Machine-learning estimates for materials that may not exist (not simulated directly):

| Compound | Space group | Case | Theory | Remark | Result |
|---|---|---|---|---|---|
| amorphous Fe74Nb20Al6 | - | - | ML-DFT (r2SCAN) | a learned potential made the glass; the modulus is about 15% above a fully relaxed glass's | tensile modulus 139 GPa |
| β-Al0.25Ga1.75O3/β-Al1.25In0.25Ga0.5O3 on β-Al0.5In0.25Ga1.25O3(−201) | - | - | an ML model of a dielectric-dependent hybrid + spin-orbit coupling | this method failed a lab check | E<sub>v</sub>(β-Al<sub>0.25</sub>Ga<sub>1.75</sub>O<sub>3</sub>) - E<sub>v</sub>(β-Al<sub>1.25</sub>In<sub>0.25</sub>Ga<sub>0.5</sub>O<sub>3</sub>) 0.13 eV |
| Pt<sub>3</sub>Fe<sub>2</sub>K<sub>6</sub>F<sub>18</sub> | P-1, triclinic | - | ML-hybrid DFT (HSE06) | - | high-frequency dielectric constant 2.41 |
| Ga<sub>8</sub>Sc<sub>6</sub>Sr<sub>5</sub> | Pnma, orthorhombic | (011) slab | ML-DFT (r2SCAN) | - | vacuum work function 2.92 eV |
| Si<sub>2</sub>Ge<sub>4</sub>H<sub>18</sub>C<sub>6</sub>O<sub>9</sub> | Cm, monoclinic | - | ML-r2SCAN+rVV10 | - | effective mass of electrons 0.98 m₀ |
| Au<sub>6</sub>Pd<sub>14</sub>Mg<sub>7</sub> | P-3m1, trigonal | - | ML-DFT (r2SCAN) | - | modulus of rigidity 45.9 GPa |
| IrNbTe<sub>5</sub> | Cmcm, orthorhombic | - | ML-r2SCAN+rVV10 | - | predicted electronic band gap 0.00 eV |
| Dy2CuGeO6 | P2_1/c | - | ML-hybrid DFT (HSE06) | without LO-TO splitting | highest Γ-point phonon frequency 692 1/cm |
| TaBaKO<sub>4</sub> | I4mm, tetragonal | - | ML-DFT (r2SCAN) | - | compression modulus 95 GPa |
| a-Si<sub>23.5</sub>Al<sub>10.6</sub>La<sub>3.8</sub>O<sub>49.1</sub>N<sub>13</sub> | - | - | an ML model of a learned potential | - | mass density 3.08 g/cm³ |
| RbB<sub>2</sub>Se<sub>3</sub> | R-3m, rhombohedral | - | ML-hybrid DFT (HSE06) | - | predicted electronic band gap 3.04 eV |
| Cu<sub>7</sub>GaSc<sub>3</sub>S<sub>6</sub> | P312, trigonal | (11-22) slab | ML-RPBE | - | E<sub>ad</sub> of H using RPBE -0.08 eV |